Output of a DFT surrogate for known or invented materials (not calculations):

Crystal & Space group & Method & Remark & Glass limit of κ_lat [W/mK] \\
\hline
Ni₄Pd₄Pt & I4/mmm, tetragonal & ML-r2SCAN & probably metallic, and in good metals electrons carry most of the heat & 0.98 \\
Sr4Mg3Al & P4mm & ML-r2SCAN & probably metallic, and in good metals electrons carry most of the heat & 0.438 \\
AuSi₃P₂ & Immm, orthorhombic & ML-r2SCAN & probably metallic, and in good metals electrons carry most of the heat & 0.93 \\
Mg₆AuAl₂ & P-62m, hexagonal & ML-r2SCAN & probably metallic, and in good metals electrons carry most of the heat & 0.784 \\
CaAgSn & Imm2, orthorhombic & ML-r2SCAN & probably metallic, and in good metals electrons carry most of the heat & 0.560 \\
CuBeS₂ & P-4m2, tetragonal & ML-r²SCAN+rVV10 & probably metallic, and in good metals electrons carry most of the heat & 1.13 \\
HfPt₂Cu₅ & I4/mmm, tetragonal & ML-r2SCAN & probably metallic, and in good metals electrons carry most of the heat & 0.86 \\
BaYSc₂CuSeS₆ & P-1, triclinic & ML-r2SCAN & - & 0.716 \\